These calculated values have been blurred a little, so none is exact.

We consider Ti replacing Al complexed with Zr replacing Al in corundum (aluminum oxide), for which the approximate HSE06 complex binding energy for neutral pair from neutral constituents (> 0 is attractive) is 1.41 eV.
At the approximate r2SCAN+rVV10 with HSE06 band edges level, the band offset VBM(BAs) − VBM(PbTi₃O₇) for cubic boron arsenide (111)B/monoclinic PbTi₃O₇ (001) is about 2.76 eV.
The lowest energy found at a separation of 4.71 Å relative to the nearest-neighbor pair (charge state +2) that approximate r2SCAN assigns to O on As's site next to Si on Al's site in zinc-blende AlAs (F-43m) is -0.65 eV.
With exchange and correlation described by approximate PBE0, the (-1/-3) level relative to the valence band maximum for Sr replacing La complexed with an O vacancy in hexagonal lanthana is 5.35 eV.
For the segregation energy from bulk Ge for Al substituting for Ge or Si at the Ge/Si(001) heterointerface (2D concentration of 1.69×10¹⁴ atoms per cm²), the approximate r2SCAN value is about 0.10 eV.
For Mo replacing W complexed with a H interstitial defect in 2H-tungsten disulfide, the complex binding energy for neutral pair from neutral constituents (> 0 is attractive) expected from approximate HSE06 is 0.3 eV.
The short answer is that the approximate r2SCAN intergranular segregation free energy for the Rh host with B solute at T = 700 K is about -1.06 eV.
Modelling diffusion of the Zr(Pt)-V(Pt) complex in fcc platinum with approximate r2SCAN, one finds that the vacancy–solute binding energy (positive values indicate attraction) is 0.0 eV.
As for 4H silicon carbide (112̄0) with a hexagonal zirconium (101̄0) overlayer (remark: this method failed a lab check: a barrier's change between two metals on one substrate), the p-type Schottky barrier height with approximate r2SCAN+rVV10 with HSE06 band edges comes out at about 1.63 eV.
